Surrogate-model predictions

At the surrogate HSE06 level, F migration by the interstitial mechanism in Ge [Fd-3m] (diamond-cubic, charge +1) shows a migration barrier of 1.71 eV. According to surrogate r2SCAN, Ga hopping between interstitial positions in cuprite copper(I) oxide (charge state +3) has a migration barrier of 0.59 eV.